Surrogate-model predictions

Crystal  Theory  Remark  Result
Re (0001)/Sn-terminated CaSnO₃ (010) interface  ML-estimated r2SCAN+rVV10  this method failed a lab check: a work of adhesion's change between two substrates  work of interfacial separation per unit area 2.6 J/m^2
tetragonal HfO₂ (101) with a Ti₂N (110) overlayer  ML-estimated r2SCAN+rVV10  this method failed a lab check: work of separation  interface separation energy 2.4 J/m^2
CaPtO₃ (011) with a MoC (101̄0) overlayer  ML-estimated r2SCAN+rVV10  this method failed a lab check: work of separation  interface separation energy 2.6 J/m^2
CoCr₂O₄ (110) with an AlB2-type YSi₂ (101̄0) overlayer  ML-estimated r2SCAN+rVV10  this method failed a lab check: work of separation  interface separation energy 1.6 J/m^2
Cs₂PbCl₆ (111) with a KTbS₂ (0001) overlayer  ML-estimated r2SCAN+rVV10  -  interface separation energy 0.3 J/m^2
Pm-3n V3Ge(111) on I4/mmm ZrH2(101)  ML-estimated r2SCAN+rVV10  -  interface separation energy 3.1 J/m^2
Bi₂MgO₆ (100) with a Nb₄O₅ (100) overlayer  ML-estimated r2SCAN+rVV10  this method failed a lab check: work of separation  interface separation energy 5.4 J/m^2
Sr (001)/RhSi (001) interface  ML-estimated r2SCAN+rVV10  this method has passed no lab check, and failed one on pairs that react  work of interfacial separation per unit area 2.1 J/m^2
TlInSe₂ (100) with a Fe₃C (110) overlayer  ML-estimated r2SCAN+rVV10  this method failed a lab check: work of separation  interface separation energy 1.1 J/m^2
Pm-3m Ba3SnO(100) on P4/mmm PdHg(111)  ML-estimated r2SCAN+rVV10  -  interface separation energy 2.1 J/m^2
P-3m1 Er2O2Se(01-11) on Fd-3m Si(100)  ML-estimated r2SCAN+rVV10  -  interface separation energy 1.4 J/m^2
SrGa₄ (112) with a CuTe (001) overlayer  ML-estimated r2SCAN+rVV10  -  interface separation energy 0.6 J/m^2
Ir (111) with a Pt₂Si (101) overlayer  ML-estimated r2SCAN+rVV10  -  interface separation energy 3.4 J/m^2
AlInAs₂ (100) [zincblende (110)] with a NbC (100) overlayer  ML-estimated r2SCAN+rVV10  this method failed a lab check: work of separation  interface separation energy 0.9 J/m^2
SrCaGe (001) with a HfRu (110) overlayer  ML-estimated r2SCAN+rVV10  this method failed a lab check: work of separation  interface separation energy 1.8 J/m^2
Ni₃Se₂ (101̄1) with a Ta₂C (011̄1) overlayer  ML-estimated r2SCAN+rVV10  -  interface separation energy 2.3 J/m^2
Ni (111) with a TiAl (110) overlayer  ML-estimated r2SCAN+rVV10  -  interface separation energy 4.5 J/m^2
BiI₃ (011̄2) with a K₂Se (110) overlayer  ML-estimated r2SCAN+rVV10  -  interface separation energy 0.6 J/m^2
CaZn₂P₂ (0001) with a Mo₃Si (100) overlayer  ML-estimated r2SCAN+rVV10  this method failed a lab check: work of separation  interface separation energy 2.6 J/m^2
CuPd (110)/N-terminated Ti₃AlN (001) interface  ML-estimated r2SCAN+rVV10  this method has passed no lab check, and failed one on pairs that react  work of interfacial separation per unit area 3.2 J/m^2
monoclinic MoO₂ (100) with a NiSi (001) overlayer  ML-estimated r2SCAN+rVV10  -  interface separation energy 1.9 J/m^2
tetragonal MoO₂ (101) with a LiZn (111) overlayer  ML-estimated r2SCAN+rVV10  -  interface separation energy 2 J/m^2
CaAg (001) with a TiSe (101̄0) overlayer  ML-estimated r2SCAN+rVV10  -  interface separation energy 1.2 J/m^2
tetragonal PbTiO₃ (100) with a RbO (001) overlayer  ML-estimated r2SCAN+rVV10  -  interface separation energy 0.5 J/m^2
GaAs (111)B with a WSi₂ (110) overlayer  ML-estimated r2SCAN+rVV10  this method failed a lab check: work of separation  interface separation energy 1.7 J/m^2
Ta₂Si (211) with a Ni₃P (100) overlayer  ML-estimated r2SCAN+rVV10  -  interface separation energy 4.3 J/m^2
CaTiO₃ (001) with an YPt₂ (110) overlayer  ML-estimated r2SCAN+rVV10  this method failed a lab check: work of separation  interface separation energy 1.7 J/m^2
Ni (100) with a CuAl (001) overlayer  ML-estimated r2SCAN+rVV10  -  interface separation energy 4 J/m^2
Bi₂In₄S₉ (001) with a Cu₂S (100) overlayer  ML-estimated r2SCAN+rVV10  -  interface separation energy 0.7 J/m^2
orthorhombic SrZrO₃ (010) with an YCuS₂ (100) overlayer  ML-estimated r2SCAN+rVV10  -  interface separation energy 1.2 J/m^2
Bi₂MgO₆ (110) with a Ca₃WO₆ (010) overlayer  ML-estimated r2SCAN+rVV10  -  interface separation energy 1.7 J/m^2
Y(0001) on MoO2(−101) (tugarinovite structure)  ML-estimated r2SCAN+rVV10  this method has passed no lab check, and failed one on pairs that react  work of interfacial separation per unit area 3.7 J/m^2